Estimates for ideal, clean interfaces

compound  method  remark  work of separation [J m⁻²]
NbIr3(100) on VIr3(110)  ML-estimated r2SCAN+rVV10  -  6.11
Sr(0001) on Sb2Te(0001)  ML-estimated r2SCAN+rVV10  -  1.55
Fe3Si(111) on PaIr3(100)  ML-estimated r2SCAN+rVV10  -  5.11
Zr2Ni(110) on CaGe2O5(010)  ML-estimated r2SCAN+rVV10  this method failed a lab check: work of separation  2.91
Mg(0001) coating on Ta-ended CuAl2-structured Ta2B(001)  ML-estimated r2SCAN+rVV10  this method has passed no lab check, and failed one on pairs that react  2.44
I-4 Zr3Te(110) on P63/mmc Zr3Al3C5(0001)  ML-estimated r2SCAN+rVV10  -  3.73
Co2MnSn(100) on V8N(110)  ML-estimated r2SCAN+rVV10  -  4.95
ScB12(100) on polar orthorhombic ZrO2(100)  ML-estimated r2SCAN+rVV10  this method failed a lab check: work of separation  2.44